Approximate values: calculated results with some random noise added.

The approximate HSE06 data give the metastable transition level above valence band (+3/+2) for the (P_N–Be_Ga) defect complex in wurtzite gallium nitride (P6_3mc) (remark: Be_Ga–P_N can rearrange into a lower defect) as 0.38 eV.
We report the approximate HSE06 transition level above valence band (-1/-2) for the (V_Si–V_C) defect complex in 4H-silicon carbide as 2.30 eV.
With the approximate r2SCAN functional, the binding energy (positive if they attract) (As_Ga(0) + O_As(-1) → As_Ga–O_As(-1)) for the (O_As–As_Ga) defect complex in zincblende gallium arsenide (remark: the host may rearrange around O_As(-1)) works out to about 1.51 eV.
As for the GaAs/AlGaAs (18.75% Al) heterojunction, coherently strained to (110)-oriented GaAs0.875P0.125, the hole barrier from the first layer into the second with approximate HSE06 + SOC comes out at 0.1 eV.
